Q: What does ML-r2SCANh give for Ru9Se2S15O (P21)?
A: The high-frequency dielectric constant is 12.1.

Task: estimate the ML-r2SCAN on a learned potential's paths result for Pt vacancy migration in Pt12Bi3Ni2Ti2Mg3 (P4/mmm) (path: the easiest).
Answer: diffusion barrier 1.57 eV

Q: What does ML-r²SCAN give for Sc6P2O (P21/c)?
A: The heat of formation is -1.50 eV/atom.

Task: estimate the ML-r²SCAN result for a Ba3Ge2(40-41) slab (R-3).
Answer: work function φ 2.26 eV

Task: estimate the ML-r²SCAN result for a Cu8Ga3(11-1) slab (P-1).
Answer: surface energy per unit area 1.27 J m⁻²

Q: What does ML-r2SCAN with HSE06's shift give for GeAsSbS glass (atomic ratio Ge:As:Sb:S = 8:25:40:27) (remark: a learned potential made the glass; this method failed a lab check)?
A: The estimated band gap energy by the Tauc method is 0.59 eV.

Q: What does ML-r²SCAN give for C6Se2F12 (P21/c)?
A: The ion-clamped dielectric constant (r²SCAN) is 2.42.

Task: estimate the ML-r²SCAN result for a C8H10N6O5(120) slab (P21) (from the bulk band edges).
Answer: ionisation energy 6.22 eV

Q: What does ML-PBE0 give for Al on Mg's site in Mg5ScSnBO10 (P2/m) (remark: further charges may be stable)?
A: The ε(0/-) − E_v is 5.77 eV.

Task: estimate the ML-r2SCAN+rVV10 result for the (311) surface of Ni3W (Fm-3m).
Answer: work function φ 4.78 eV

Q: What does ML-r²SCAN give for a film of crystalline TiCuCa2 on HfO2, interfacial oxygen 7 nm⁻² (remark: a learned potential made the glass; this method failed a lab check)?
A: The effective work function is 3.36 eV.

Task: estimate the ML-r²SCAN result for Re3ScN6 (P6322) (300 K).
Answer: lattice thermal conductivity without isotope scattering 34 W m-1 K-1